ML estimates for possibly hypothetical materials (not first-principles results)

compound; method; ideal work of separation (unrelaxed) [J/m2]
Ir (111)–ML h-BN interface; ML-r²SCAN+rVV10; 0.44
Pt (100)–ML MoSe2 interface; ML-r²SCAN+rVV10; 1.43
Ir (100)–ML h-BN interface; ML-r²SCAN+rVV10; 0.50
monolayer InSe on TiN(110); ML-r²SCAN+rVV10; 2.42
Ta2Se–ML Bi2Te3 interface; ML-r²SCAN+rVV10; 0.30
Hf (0001)–ML ZrNCl interface; ML-r²SCAN+rVV10; 1.07
TiN (110)–ML ZrS2 interface; ML-r²SCAN+rVV10; 1.72
Al (110)–ML α-In2Se3 (tetrahedral In down) interface; ML-r²SCAN+rVV10; 0.71